ML-DFT-r2SCAN predicts that Ti2PtCu3 (C2/c, no. 15) has a largest sphere-integrated spin magnetic moment of 0.56 Bohr magnetons.
ML-DFT-r2SCAN gives La6CoRh5 (Immm) a largest sphere-integrated spin magnetic moment of 1.65 Bohr magnetons.
ML-DFT-r2SCAN predicts that Na8ZrAs6Ru (P21/c) has a largest sphere-integrated spin magnetic moment of 0.65 Bohr magnetons.
ML-DFT-r2SCAN predicts that Th2Ti2Cu2O (I4/mmm, no. 139) has a largest sphere-integrated spin magnetic moment of 0.37 Bohr magnetons.
ML-DFT-r2SCAN gives Cr3SnC (P-4m2, no. 115) a largest sphere-integrated spin magnetic moment of 2.63 Bohr magnetons.
ML-r²SCAN+rVV10 predicts that C4H12F2FeO4 (P21/c) has a largest sphere-integrated spin magnetic moment of 3.47 Bohr magnetons.
ML-DFT-r2SCAN gives CuSi12Ge2Pt10 (I-43m) a largest sphere-integrated spin magnetic moment of 0.32 Bohr magnetons.
ML-DFT-r2SCAN predicts that MgRuBiO6 (P42nm, no. 102) has a largest sphere-integrated spin magnetic moment of 1.00 Bohr magnetons.